Estimated by a model fitted to DFT

{"compound": "ZnO(112̄0) [P6₃mc] deposited on LiNbO₂(0001) [P6₃/mmc]", "method": "estimated r²SCAN+rVV10", "work of separation [J/m²]": 1.38}
{"compound": "TiTc(100) [Pm3̄m] deposited on HgCdO₂(111̄) [C2/m]", "method": "estimated r²SCAN+rVV10", "remark": "this method failed a lab check: work of separation", "work of separation [J/m²]": 4.63}
{"compound": "Sb(011̄5) [R3̄m] deposited on FeAs₂(010) [Pnnm]", "method": "estimated r²SCAN+rVV10", "remark": "this method failed a lab check: work of separation", "work of separation [J/m²]": 0.8}
{"compound": "BaMoO₃(110) [Pm3̄m] deposited on Ga₄GeO₈(001) [C2/m]", "method": "estimated r²SCAN+rVV10", "remark": "this method failed a lab check: work of separation", "work of separation [J/m²]": 1.48}
{"compound": "Au(001) on ZrO2(−111) (baddeleyite structure)", "method": "estimated r²SCAN+rVV10", "remark": "this method failed a lab check: a work of adhesion's change between two substrates", "work of separation [J/m²]": 0.86}
{"compound": "RuO₂(101) [P4₂/mnm] deposited on NaMgAs(101) [P4/nmm]", "method": "estimated r²SCAN+rVV10", "remark": "this method failed a lab check: work of separation", "work of separation [J/m²]": 1.16}
{"compound": "Sr₃Ti₂O₇(001) [I4/mmm] deposited on Cu₂ZnGeSe₄(001) [I4̄2m]", "method": "estimated r²SCAN+rVV10", "work of separation [J/m²]": 0.85}
{"compound": "SrF₂(111) [Fm3̄m] deposited on GaSb(110) [F4̄3m]", "method": "estimated r²SCAN+rVV10", "work of separation [J/m²]": 0.26}